Output of a DFT surrogate for materials that may not exist.

an ML model of the study of adsorption in HSE06 (starting from r²SCAN's structures) run on Hf2NiSi [P21/m], (20-1) surface finished: hydrogen adsorption energy calculated with the HSE06 hybrid functional = -1.00 eV
ML-r²SCAN+rVV10 with HSE06 band edges run on graphite/1L BiOBr contact (remark: this method failed a lab check) finished: n-type barrier height = -0.17 eV
ML-r2SCAN meta-GGA run on Ta49Si34Zr17 glass (remark: a learned potential made the glass) finished: formation energy = -0.38 eV/atom
ML-r²SCAN+U run on Ca1 Fe1 O4 Sn1 [Imma], (121)-oriented surface finished: specific surface energy = 0.93 J m⁻²
ML-r²SCAN+rVV10 run on Pm-3m Ni3Si(100) on P-3m1 La2O2Se(01-11) (remark: this method failed a lab check) finished: W_sep = 1.71 J m⁻²
ML-r2SCAN meta-GGA run on F3 Mo1 O3 Rb3 [R3] finished: hole effective mass mp* = 23.3 m_e
ML-r2SCAN meta-GGA run on ZnO-In2O3-SiO2-SnO2 glass (13.9 mol% SiO2, 11.8 mol% SnO2 and 7 mol% In2O3, balance ZnO) (remark: a learned potential made the glass) finished: static relative permittivity = 12.4
ML-r2SCAN meta-GGA run on Ba1 Ni1 Zn1 [Pnma] finished: resistivity ρ at 300 K = 54 uOhm cm
ML-r²SCAN with HSE06's shift run on Al0.52La0.23Si0.15Ba0.1O0.79N0.49 glass (remark: a learned potential made the glass; this method failed a lab check) finished: estimated Tauc gap energy ET = 4.08 eV
ML-r2SCAN meta-GGA run on amorphous Hf83Ti17 oxide (remark: a learned potential made the glass) finished: static relative permittivity = 20.6
ML-r²SCAN+rVV10 run on Ta2O5-SrO-MgO glass (20.3 mol% SrO and 10.2 mol% MgO, balance Ta2O5) (remark: a learned potential made the glass) finished: density = 7.21 g cm⁻³
ML-r2SCAN meta-GGA run on B2 Be1 K2 O5 [C2/c] finished: bulk modulus B0 = 50.3 GPa